Estimated by a model fitted to DFT

{"compound": "HfO2", "space_group": "Pca21", "system": "Si on the Hf sublattice as a nearest neighbour of one Be atom in an interstitial position", "method": "ML-estimated HSE06", "remark": "shallow levels aren't counted", "0/-2 thermodynamic level (from VBM) [eV]": 5.17}
{"compound": "monoclinic ZrO2", "space_group": "P21/c", "system": "oxygen interstitial beside carbon substituting for oxygen", "method": "ML-estimated HSE06", "remark": "shallow levels aren't counted", "0/-2 ionization level above the VBM [eV]": 3.73}